Values estimated by a neural network for materials that may not exist (not first-principles results)

## CaIn₂O₄ (calcium indium oxide) (Pmmn)
ML-r²SCAN+U and HSE06 results
low-frequency dielectric constant: 11.7

## a-B₀.₄₈Si₀.₄₆P₀.₀₆O₁.₇₉
ML-r²SCAN+rVV10 results
remark: a learned potential made the glass
E_form: -2.72 eV per atom